ML estimates for materials that may not exist

[ML-RPBE] (010)-oriented CePt₄Zn surface [Cmmm]: hydrogen adsorption energy calculated with the RPBE functional = -0.42 eV
[ML-r2SCAN+rVV10] Zn₁₂H₉BrN₂ [P1̄]: estimated energy gap = 0.39 eV
[ML-r2SCAN+rVV10] amorphous Al59Zr24Si17 oxynitride with 33% N (remark: a learned potential made the glass): mass density (ρ) = 3.76 g/cc
[ML-PBEsol] SrCu2S2 [I41/amd]: modulus of rigidity = 16.1 GPa
[ML-r2SCAN with HSE06 band edges] Ba₄CaSi₂N₆ [Fddd], V_Ca, defect formation energy minimized over growth conditions (remark: further charges may be stable): formation energy with the Fermi level at midgap = 3.06 eV
[ML-r2SCAN+rVV10] Y5Co2S2 [Cmcm]: Drude plasma frequency = 1.72 eV
[ML-r2SCAN+rVV10] strontium yttrate (SrY₂O₄) [Cmcm], absolute temperature 300 K: κ_lat without phonon-isotope scattering = 8.5 W/(m K)
[ML-r2SCAN+rVV10] 68.4WO₃-20.4Al₂O₃-11.2In₂O₃ glass (mol%) (remark: a learned potential made the glass): mass density (ρ) = 5.31 g/cc
[ML-r2SCAN+rVV10 with HSE06 band edges] RbFeTe₂ [I4̄2d], Rbᵢ (remark: further charges may be stable): transition level ε(+/0) measured from the VBM = 1.27 eV
[ML-r2SCAN] RaZn4O5 [Imma]: electronic dielectric constant = 4.60
[ML-r2SCAN+rVV10 with HSE06 band edges] AlTi₄N₃(0001)/Te₂O₅(001) contact (remark: this method failed a lab check): Schottky barrier to the conduction band = 0.62 eV
[ML-r2SCAN] La11Zr49CoSb14Au2 [P-31m]: estimated energy gap = 0.00 eV
[ML-r2SCAN+rVV10] C₉H₁₁Cl₃N₂O₅ [P1̄]: bulk modulus = 16.0 GPa
[ML-r2SCAN] (001)-oriented Ba₂Mg(BO₃)₂ surface [C2/m], from the bulk band edges: valence band maximum below the vacuum level = 3.91 eV
[ML-r2SCAN+rVV10] Rb2SiSb4MoS12 [Pnma], (110) surface, from the bulk band edges: valence band maximum below the vacuum level = 5.00 eV
[ML-r2SCAN+rVV10] (111)-oriented YCu surface [Pnma]: electron work function = 3.24 eV
[ML-r2SCAN] La3Ga5 [Cmcm]: modulus of rigidity = 36.1 GPa
[ML-r2SCAN+rVV10 with HSE06 band edges] cubic ZnS(110) on AlGaAs₂(100) [zincblende (110)], coincidence cell 2: VBO (ZnS relative to AlGaAs₂) = -1.49 eV
[ML-r2SCAN] C₄H₆N₂OS [P2₁2₁2₁], temperature: 300: isotope-pure κ_ph at T = 300 K, averaged over directions (BTE, r2SCAN) = 1.42 W/(m K)
[ML-r2SCAN] amorphous SiO₂/HfO₂ interface modified by an oxide layer of 50 at.% Tm and 50 at.% W on a cation basis (remark: a learned potential made the glass; this method failed a lab check; the HfO2 is largely crystalline): ΔVt = -0.120 V
[ML-r2SCAN] Ta₄Tc₅Zn [P4/mmm]: modulus of rigidity = 118 GPa
[ML-r2SCAN+rVV10 with HSE06 band edges] GeSe monolayer in contact with MoSi₂(110) (remark: this method failed a lab check): Schottky barrier to the conduction band = 0.76 eV
[ML-RPBE] (202̄1)-oriented LaNi₆Si₄ surface [P6̄m2]: sulfur adsorption energy calculated with the RPBE functional = -2.00 eV
[ML-r2SCAN with HSE06's shift] amorphous Te51Ge17Sn32 (remark: a learned potential made the glass; this method failed a lab check): estimated optical band gap E_g from the Tauc plot = 0.36 eV